Machine-learning estimates, not calculations

crystal; symmetry; case; theory; result
α-quartz SiO2; P3221; Re on Si's site next to Zn on Si's site; surrogate DFT-HSE06; binding energy for neutral defects (positive means attraction) 5.34 eV
monoclinic ZrO2; P21/c; La on Zr's site next to a vacancy of Zr; estimated DFT-HSE06; binding energy for (La_{Zr}–V_{Zr}) (q = -1) from La_{Zr} (q = -1) + V_{Zr} (q = 0) (positive means attraction) 0.88 eV
sapphire (aluminium oxide); -; Li_{Al}–Cr_{i} center; ML-estimated DFT-HSE06; binding energy for (Li_{Al}–Cr_{i}) (q = -2) from Li_{Al} (q = -2) + Cr_{i} (q = 0) (positive means attraction) 0.4 eV
4H-silicon carbide; -; As_{Si}–Zr_{Si} center; estimated DFT-HSE06; binding energy for neutral defects (positive means attraction) 0.62 eV
monoclinic hafnium dioxide; P21/c; N_{O}–Sn_{Hf} center; surrogate DFT-HSE06; binding energy for Fermi level at the conduction band minimum (positive means attraction) -0.6 eV
rhombohedral LaAlO3; R-3c; Sb on La's site next to a vacancy of La; ML-DFT-HSE06; binding energy for (Sb_{La}–V_{La}) (q = -5) from Sb_{La} (q = -2) + V_{La} (q = -3) (positive means attraction) -0.61 eV
CuAu-I ordered GaInAs2; P-4m2; Ga_{In}–Li_{Ga} center, ordered alloy; ML-DFT-HSE06; binding energy for (Ga_{In}–Li_{Ga}) (q = 0) from Ga_{In} (q = 0) + Li_{Ga} (q = 0) (positive means attraction) 0.14 eV
h-boron nitride; -; As_{B}–Re_{B} center; surrogate DFT-HSE06; binding energy for (As_{B}–Re_{B}) (q = 0) from As_{B} (q = 0) + Re_{B} (q = 0) (positive means attraction) 1.08 eV